Surrogate-model predictions

Calculations on tellurium replacing oxygen next to chromium in an interstitial position (Te<sub>O</sub>–Cr<sub>i</sub>) in monoclinic hafnium oxide with ML-predicted DFT-HSE06 yield a binding energy (positive if they attract) (Te_O(0) + Cr_i(-2) → Te_O–Cr_i(-2)) of 0.86 eV.
With surrogate DFT-HSE06, we obtain for yttrium replacing gallium next to a vacancy on the gallium sublattice (YGa–VGa) in beta-gallium oxide (space group No. 12) a binding energy (positive if they attract) (Y_Ga(0) + v_Ga(+1) → Y_Ga–v_Ga(+1)) of 0.08 eV.